ML estimates for known or invented materials (not first-principles results):

When monoclinic Cs$_{2}$PbHg$_{2}$Te$_{4}$ (C2/m) (at 300 kelvin) is calculated with ML-r2SCAN+rVV10, the 50% quantile of the κ$_{L}$-weighted phonon frequency distribution is 18.9 cm^-1.
When orthorhombic cobalt dibromide (Pnnm) (at 300 kelvin) is calculated with ML-r2SCAN+rVV10, the 50% quantile of the κ$_{L}$-weighted phonon frequency distribution is 50.6 cm^-1.
When rhombohedral Ba$_{4}$PdO$_{6}$ (R$\bar{3}$c) (at 300 kelvin) is calculated with ML-r²SCAN, the 50% quantile of the κ$_{L}$-weighted phonon frequency distribution is 46.8 cm^-1.
When SrTi4(PO4)6 (R-3) (at 300 K) is calculated with ML-r²SCAN, the 50% quantile of the κ$_{L}$-weighted phonon frequency distribution is 122 cm^-1.
We ran ML-r²SCAN on MnScInAlO6 (P31m) (at 300 K) and found that its 50% quantile of the κ$_{L}$-weighted phonon frequency distribution is 70.2 cm^-1.
We ran ML-r²SCAN on trigonal RbSiIO$_{6}$ (P$\bar{3}$m1) (at 300 kelvin) and found that its 50% quantile of the κ$_{L}$-weighted phonon frequency distribution is 107 cm^-1.
We ran ML-r²SCAN on orthorhombic Ca$_{5}$Al$_{2}$P$_{6}$ (Pbam) (at 300 kelvin) and found that its 50% quantile of the κ$_{L}$-weighted phonon frequency distribution is 74.0 cm^-1.
We ran ML-r2SCAN+rVV10 on monoclinic Mg$_{3}$Zr$_{5}$Hg$_{2}$S$_{15}$ (P2/m) (at 300 kelvin) and found that its 50% quantile of the κ$_{L}$-weighted phonon frequency distribution is 41.0 cm^-1.
When monoclinic LiMnFeS$_{3}$ (P2$_{1}$/m) (at 300 kelvin) is calculated with ML-r2SCAN+rVV10, the 50% quantile of the κ$_{L}$-weighted phonon frequency distribution is 47.6 cm^-1.
We ran ML-r²SCAN on monoclinic Ho$_{4}$VP$_{3}$O$_{16}$ (C2/c) (at 300 kelvin) and found that its 50% quantile of the κ$_{L}$-weighted phonon frequency distribution is 56.7 cm^-1.
When cubic Bi$_{5}$AgSe$_{8}$ (F$\bar{4}$3m) (at 300 kelvin) is calculated with ML-r2SCAN+rVV10, the 50% quantile of the κ$_{L}$-weighted phonon frequency distribution is 18.2 cm^-1.
When K5Rb5Re2Te12 (P-1) (at 300 K) is calculated with ML-r²SCAN, the 50% quantile of the κ$_{L}$-weighted phonon frequency distribution is 17.0 cm^-1.
We ran ML-r2SCAN+rVV10 on MgZnTeS (R3m) (at 300 K) and found that its 50% quantile of the κ$_{L}$-weighted phonon frequency distribution is 46.9 cm^-1.
When rhombohedral Sc$_{4}$Os$_{3}$O$_{12}$ (R3m) (at 300 kelvin) is calculated with ML-r²SCAN, the 50% quantile of the κ$_{L}$-weighted phonon frequency distribution is 57.2 cm^-1.
When cubic Nd$_{2}$Mn$_{2}$O$_{7}$ (Fd$\bar{3}$m) (at 300 kelvin) is calculated with ML-r2SCAN+U, the 50% quantile of the κ$_{L}$-weighted phonon frequency distribution is 57.9 cm^-1.
We ran ML-r²SCAN on ScZn3As3 (P4/nmm) (at 300 K) and found that its 50% quantile of the κ$_{L}$-weighted phonon frequency distribution is 44.5 cm^-1.